Surrogate-model predictions

| Crystal | Theory | Remark | Work of separation [J/m^2] |
|---|---|---|---|
| Pna21 CdP2(100) on R-3m CaCN2(01-12) | surrogate r²SCAN+rVV10 | - | 0.66 |
| Fm-3m PaAs(100) on top of Fdd2 Y3Ge5(011) | surrogate r²SCAN+rVV10 | - | 1.56 |
| P6/mmm HfB2(0001) on P21/c MoO2(10-1) | surrogate r²SCAN+rVV10 | - | 4 |
| P-3m1 Nd2O3(0001) on P-3m1 SnSe2(0001) | surrogate r²SCAN+rVV10 | - | 0.54 |
| Pnnm RuAs2(101) on top of I-42m Cu2CdSiTe4(001) | surrogate r²SCAN+rVV10 | - | 1.19 |
| C2/m CuAl(11-2) on top of Pnma Pt2Ge3(100) | surrogate r²SCAN+rVV10 | - | 3.12 |
| Pm-3m TiRe(100) on top of I4/mmm K2UO4(001) | surrogate r²SCAN+rVV10 | this method failed a lab check: work of separation | 1.16 |
| Pb(111) on top of Sr-terminated SrZrO3(010) (orthorhombic perovskite structure) | surrogate r²SCAN+rVV10 | this method failed a lab check: a work of adhesion's change between two substrates | 0.61 |
| Cmcm ZrSi2(010) on top of Fm-3m HfC(100) | surrogate r²SCAN+rVV10 | - | 2.49 |
| P63/m Nb3S4(10-10) on I4/mmm CaO2(001) | surrogate r²SCAN+rVV10 | this method failed a lab check: work of separation | 3.04 |
| R32 Ni3Se2(10-11) on top of Pm-3m YPd3(100) | surrogate r²SCAN+rVV10 | - | 2.37 |
| P63/mmc NbSe2(0001) on top of I-42d CuInSe2(101) | surrogate r²SCAN+rVV10 | this method failed a lab check: work of separation | 0.33 |